{"compound": "YRuAl", "space_group": "Pbcm, No. 57", "method": "ML-r2SCAN meta-GGA", "r.m.s. Fermi speed [×10⁵ m/s]": 3.01}
{"compound": "Ba3PdAg2", "space_group": "Cmmm, No. 65", "method": "ML-r2SCAN meta-GGA", "r.m.s. Fermi speed [×10⁵ m/s]": 5.16}
{"compound": "In2FeSe4", "space_group": "Cm, No. 8", "method": "ML-r2SCAN meta-GGA", "r.m.s. Fermi speed [×10⁵ m/s]": 1.59}
{"compound": "Ba4CeIn3O12", "space_group": "P-3m1, No. 164", "method": "ML-r2SCAN meta-GGA", "r.m.s. Fermi speed [×10⁵ m/s]": 1.05}
{"compound": "CuAsTeSe", "space_group": "P21/m, No. 11", "method": "ML-r2SCAN meta-GGA", "r.m.s. Fermi speed [×10⁵ m/s]": 3.23}
{"compound": "CoCdZn11", "space_group": "C2/m", "method": "ML-r2SCAN meta-GGA", "r.m.s. Fermi speed [×10⁵ m/s]": 6.48}
{"compound": "FeGa2B2", "space_group": "Fddd, No. 70", "method": "ML-r2SCAN meta-GGA", "r.m.s. Fermi speed [×10⁵ m/s]": 3.73}
{"compound": "Ca2YAl2Ga4", "space_group": "Pmmm", "method": "ML-r2SCAN meta-GGA", "r.m.s. Fermi speed [×10⁵ m/s]": 6.03}
{"compound": "Ce3Fe2Zn3", "space_group": "C2/m", "method": "ML-r2SCAN meta-GGA", "r.m.s. Fermi speed [×10⁵ m/s]": 2.02}
{"compound": "LaPt2Al3", "space_group": "C2/m, No. 12", "method": "ML-r2SCAN meta-GGA", "r.m.s. Fermi speed [×10⁵ m/s]": 5.02}
{"compound": "LiCoSn4", "space_group": "I4/mcm", "method": "ML-r2SCAN meta-GGA", "r.m.s. Fermi speed [×10⁵ m/s]": 4.89}
{"compound": "Zn4Ga3Ni5Ge7", "space_group": "Pmmn, No. 59", "method": "ML-r2SCAN meta-GGA", "r.m.s. Fermi speed [×10⁵ m/s]": 6.61}
{"compound": "CaZn5", "space_group": "R-3m, No. 166", "method": "ML-r2SCAN meta-GGA", "r.m.s. Fermi speed [×10⁵ m/s]": 7.72}
{"compound": "TiFe14In", "space_group": "Cmmm", "method": "ML-r2SCAN meta-GGA", "r.m.s. Fermi speed [×10⁵ m/s]": 3.83}
{"compound": "Mg5U12Ga37Co3Ru6", "space_group": "P-3m1, No. 164", "method": "ML-r2SCAN meta-GGA", "r.m.s. Fermi speed [×10⁵ m/s]": 2.09}
{"compound": "Ti4GeC2S", "space_group": "P-6m2, No. 187", "method": "ML-r2SCAN meta-GGA", "r.m.s. Fermi speed [×10⁵ m/s]": 4.30}
{"compound": "Gd5In3", "space_group": "P4/ncc, No. 130", "method": "ML-r2SCAN meta-GGA", "r.m.s. Fermi speed [×10⁵ m/s]": 1.96}
{"compound": "Ti2NbGe6", "space_group": "C222, No. 21", "method": "ML-r2SCAN meta-GGA", "r.m.s. Fermi speed [×10⁵ m/s]": 5.92}
{"compound": "ScPd5Au2", "space_group": "Pbam, No. 55", "method": "ML-r2SCAN meta-GGA", "r.m.s. Fermi speed [×10⁵ m/s]": 5.52}
{"compound": "Ca12Zn8GaP16Pd7", "space_group": "P-6m2, No. 187", "method": "ML-r2SCAN meta-GGA", "r.m.s. Fermi speed [×10⁵ m/s]": 5.22}
{"compound": "Cu2Au5", "space_group": "C2/c, No. 15", "method": "ML-r2SCAN meta-GGA", "r.m.s. Fermi speed [×10⁵ m/s]": 10.8}
{"compound": "SrCaCu2", "space_group": "R3m", "method": "ML-r²SCAN+rVV10", "r.m.s. Fermi speed [×10⁵ m/s]": 6.14}
{"compound": "Nb4ZnSnC2", "space_group": "P-6m2", "method": "ML-r2SCAN meta-GGA", "r.m.s. Fermi speed [×10⁵ m/s]": 4.25}
{"compound": "In2Zn7", "space_group": "P-31m, No. 162", "method": "ML-r2SCAN meta-GGA", "r.m.s. Fermi speed [×10⁵ m/s]": 13.0}